Estimates from a network trained on simulations for known or invented materials

Q: What does ML-r2SCAN+rVV10 with HSE06 band edges give for Fm-3m SrCl2(110) on Fm-3m MgS(100)?
A: The valence offset (film less substrate) is -2.2 eV.

Task: estimate the ML-r2SCAN+rVV10 result for Si₀.₅₇Al₀.₃Y₀.₁₃O₀.₂₅₅N₁.₀₂ glass (remark: a learned potential made the glass).
Answer: density 3.4 g/cm³

Q: What does ML-r²SCAN give for NbAl19Ni2Ru6 (R3m)?
A: The predicted band gap is 0.0 eV.

Q: What does ML-r2SCAN+rVV10 give for a Ca₂N contact to single-layer PtS₂?
A: The unrelaxed work of separation is 2.2 J/m².

Q: What does ML-r²SCAN give for Au₂InSr₈ (#42)?
A: The bulk modulus is 20 GPa.

Task: estimate the ML-HSE06 result for Mg4DyRu3O12 (Cm) (remark: 4f levels left out).
Answer: predicted band gap 1.3 eV

Q: What does ML-r2SCAN+rVV10 with HSE06 band edges give for Pm-3m NiAl(110) on P63/mmc Na3Sb(0001) (remark: this method failed a lab check)?
A: The electron barrier is 0.1 eV.

Q: What does ML-r²SCAN give for the ZnSe (001)–ZrGa₂ interface?
A: The interface energy is 0.3 J/m².

Task: estimate the ML-r²SCAN result for RbBS2 (R-3m).
Answer: mean electron effective mass 1.7 m_e

Q: What does ML-r²SCAN give for Ra2Pb(AsO4)2 (R-3m) (remark: without LO-TO splitting)?
A: The highest zone-center phonon frequency is 842 cm-1.

Task: estimate the ML-r2SCAN+rVV10 result for Ag₄₀Ta₁₈As₁₆Ti₂₆ glass (remark: a learned potential made the glass).
Answer: Young's modulus 83 GPa

Q: What does ML-r²SCAN give for the (110) surface of AuBa₂O₃ (#71)?
A: The surface energy is 0.6 J/m2.

Q: What does ML-r²SCAN give for ordered K₁.₅Rb₀.₅Be₃Se₄ (#11)?
A: The bulk modulus is 33 GPa.

Task: estimate the ML-GGA-PBEsol result for the (101̄3) surface of C₃Co₂Sc (#194).
Answer: surface energy 2.2 J/m2

Task: estimate the ML-r²SCAN result for Co₂InSc₂ (#71).
Answer: plasma frequency 2.8 eV

Task: estimate the ML-r²SCAN result for Ag₂BaMg₃ (#191).
Answer: shear modulus 16 GPa

Task: estimate the ML-r2SCAN+rVV10 result for the (010) surface of tungsten(IV) oxydichloride (WOCl₂) (#8).
Answer: ionization energy 5.7 eV

Task: estimate the ML-r2SCAN+rVV10 result for In₄Li₄S₄Se₅Zn (#2).
Answer: predicted band gap 2.1 eV

Q: What does ML-r²SCAN give for Pd in Ti at 650 K?
A: The free energy of segregation to grain boundaries is -0.3 eV.

Q: What does ML-HSE06 give for Cl₁₂Mg₅V (#12)?
A: The predicted band gap is 4.6 eV.

Q: What does an ML model of the study of a defect (r2SCAN+rVV10, against HSE06's band edges) give for the H interstitial in Be₂CuGaHgTe₅ (#5) (remark: further charges may be stable)?
A: The defect's formation energy in mid-gap, under the growth that favours it is 1.7 eV.

Q: What does ML-r2SCAN+rVV10 give for an Al (100) contact to single-layer Bi₂Se₃?
A: The unrelaxed work of separation is 0.6 J/m².

Task: estimate the ML-r²SCAN result for the (310) surface of Mg3Au2Ag (Cmmm).
Answer: work function 4.0 eV

Q: What does ML-r²SCAN give for the (110) surface of Tb₃Tl₅ (#63)?
A: The work function is 3.8 eV.